# Properties predicted by machine learning for possibly hypothetical materials (not simulated directly)

Task: estimate the ML-r2SCAN result for orthorhombic Ga3LaCaOS6 (Cmm2).
Answer: hole mass 1.5 m₀

Task: estimate the ML-r2SCAN+rVV10 result for monoclinic Mo4H31C31N3O5 (P2_1).
Answer: hole mass 16 m₀

Task: estimate the ML-r2SCAN+U result for CaTaVSeO7 (Pm).
Answer: hole mass 6 m₀

Task: estimate the ML-r2SCAN+rVV10 result for orthorhombic Mg3SbP (Cmcm).
Answer: hole mass 0.5 m₀

Task: estimate the ML-r2SCAN result for olivine InLiGeO4.
Answer: hole mass 3.1 m₀

Task: estimate the ML-r2SCAN result for rhombohedral Ga7Tl2MnB8F38 (R-3m).
Answer: hole mass 21 m₀

Q: What does ML-r2SCAN give for orthorhombic UCe3O7 (Cmcm)?
A: The hole mass is 25 m₀.

Q: What does ML-r2SCAN+rVV10 give for trigonal Bi2Sr2S5 (P-3m1)?
A: The hole mass is 1.0 m₀.